{"formula": "SrRu4P3", "sg": "P4/mmm", "xc": "ML-PBEsol + SOC", "room-temperature resistivity [uOhm cm]": 23.1}
{"formula": "W₆Se₄S₂₁O₇(001) surface", "sg": "#2", "xc": "ML-DFT (r2SCAN)", "ionization energy [eV]": 5.51}
{"formula": "Ni₃Be₂Si₄", "sg": "#44", "xc": "ML-DFT (r2SCAN)", "plasma energy [eV]": 5.35}
{"formula": "single-layer MoSi₂N₄ supported on AuIn₂(111)", "xc": "ML-r2SCAN+rVV10 with HSE06 band edges", "remark": "this method failed a lab check", "n-type Schottky barrier height [eV]": 0.26}
{"formula": "ordered Mg₀.₁₂₅Cd₀.₈₇₅Se", "sg": "#216", "xc": "ML-DFT (r2SCAN)", "static dielectric constant": 9.5}
{"formula": "ScSnAs(001) surface", "sg": "#61", "xc": "ML-r2SCAN+rVV10", "work function Φ [eV]": 4.53}
{"formula": "35.5Al₂O₃·38.7SiO₂·16.1Ta₂O₅·9.7La₂O₃ glass", "xc": "ML-hybrid DFT (HSE06)", "remark": "a learned potential made the glass", "estimated electronic band gap taking tail states into account [eV]": 5.25}
{"formula": "cadmium chromate", "sg": "#12", "xc": "ML-DFT (r2SCAN)", "high-frequency relative permittivity": 3.72}